Estimated by a model fitted to DFT

Task: estimate the ML-predicted HSE06 result for the 1NN complex of the Al-on-In substitution with Cu at an interstitial site in bixbyite In2O3.
Answer: binding energy (positive if they attract) (Fermi level at mid-gap) 0.52 eV

Task: estimate the ML-predicted HSE06 result for the first-neighbour pair formed by the Li_i defect and Si occupying one Hf site in baddeleyite-type HfO2.
Answer: binding energy (positive if they attract) (Si_Hf(-2) + Li_i(+1) → Si_Hf–Li_i(-1)) 1.45 eV

Task: estimate the ML-HSE06 result for the nearest-neighbour configuration of substitutional O on the N site and a single Sb atom replacing Ga in wurtzite GaN [P63mc].
Answer: neutral binding energy 0.54 eV

Task: estimate the ML-HSE06 result for one C atom in place of a host O atom in the first coordination shell of an interstitial Cl atom in corundum (Al2O3).
Answer: reaction energy gain for C_O(-1) + Cl_i(0) → C_O–Cl_i(-1) 1.84 eV

Task: estimate the surrogate HSE06 result for a nearest-neighbor pair of germanium substituting for silicon and substitutional iron on the silicon sublattice in β-Si3N4.
Answer: binding energy for all-neutral constituents 0.04 eV

Task: estimate the estimated HSE06 result for Ta on Zr's site next to W on Si's site in zircon, ZrSiO4.
Answer: binding energy (positive if they attract) (Fermi level at mid-gap) -0.33 eV

Q: What does ML-predicted HSE06 give for the Co_i-Fe_i pair in diamond cubic Si [Fd-3m]?
A: The binding energy (positive if they attract) (Co_i(0) + Fe_i(0) → Co_i–Fe_i(0)) is 0.34 eV.

Task: estimate the ML-predicted HSE06 result for the N-on-Si substitution as a nearest neighbour of an extra Cl atom between lattice sites in orthorhombic Si2N2O.
Answer: binding energy evaluated at mid-gap 2.11 eV

Task: estimate the ML-HSE06 result for a vacant N site in the first coordination shell of In occupying one B site in cubic BN.
Answer: energy released by the reaction In_B(0) + v_N(+1) → In_B–v_N(+1) 2.89 eV

Task: estimate the ML-estimated HSE06 result for Se substituting for C with the Si vacancy as its nearest neighbour in 4H-SiC.
Answer: binding energy with pair and constituents neutral 6.27 eV

Task: estimate the ML-HSE06 result for the Ti_Ga substitutional defect in the first coordination shell of the Ca-on-Zn substitution in crystalline InGaZnO4, with Ga and Zn ordered in rows.
Answer: binding energy (positive if they attract) (between neutral defects) 0.1 eV

Q: What does surrogate HSE06 give for C substituting for Zr next to a Zn atom occupying a Zr site in Hf0.5Zr0.5O2 in hafnia's polar orthorhombic form, with Hf and Zr in alternate (001) planes?
A: The stabilization energy of the pair in C_Zr(+1) + Zn_Zr(-1) → C_Zr–Zn_Zr(0) is 1.26 eV.

Task: estimate the ML-estimated HSE06 result for a nearest-neighbor pair of Te in place of one C atom and N at a C site in diamond.
Answer: binding energy (positive if they attract) (between neutral defects) 2.58 eV

Q: What does estimated HSE06 give for substitutional B on the Ga site adjacent to substitutional Ba on the Ga site in zinc-blende GaAs?
A: The energy lowering upon pairing, B_Ga(0) + Ba_Ga(-1) → B_Ga–Ba_Ga(-1) is 0.42 eV.

Q: What does ML-predicted HSE06 give for Ni at a La site paired with Si on the Al site in rhombohedral perovskite LaAlO3?
A: The binding energy for all-neutral constituents is 4.66 eV.

Q: What does estimated HSE06 give for a nearest-neighbor pair of a Cu atom occupying a Ge site and a B atom occupying a Ge site in diamond-cubic Ge [Fd-3m]?
A: The charge-conserving binding energy for B_Ge(-1) + Cu_Ge(-1) → B_Ge–Cu_Ge(-2) is -0.29 eV.

Task: estimate the surrogate HSE06 result for the first-neighbour pair formed by Li at an interstitial site and one Te atom in place of a host O atom in monoclinic ZrO2 [P21/c].
Answer: binding energy with pair and constituents neutral 0.45 eV

Q: What does ML-predicted HSE06 give for Li on Ga's site next to Mo on Ga's site in beta-Ga2O3 [C2/m]?
A: The reaction energy gain for Li_Ga(-2) + Mo_Ga(0) → Li_Ga–Mo_Ga(-2) is 0.11 eV.

Task: estimate the surrogate HSE06 result for the nearest-neighbour configuration of Mg on the Cu sublattice and a single Li interstitial in Cu2O [Pn-3m].
Answer: pair binding energy for a Fermi level at mid-gap -0.56 eV

Q: What does estimated HSE06 give for the As_Si-K_i complex in SiGe, ordered as zinc blende (the real alloy is random)?
A: The pair binding energy at total charge 0 is 0.13 eV.

Q: What does estimated HSE06 give for the Sb_Mg-Sc_Mg pair in rock-salt MgO?
A: The reaction energy gain for Sb_Mg(-1) + Sc_Mg(+1) → Sb_Mg–Sc_Mg(0) is 0.76 eV.

Q: What does surrogate HSE06 give for a Be_Ti substitution paired with an extra, interstitial C atom in rutile TiO2?
A: The binding energy (positive if they attract) (Be_Ti(-2) + C_i(0) → Be_Ti–C_i(-2)) is 0.82 eV.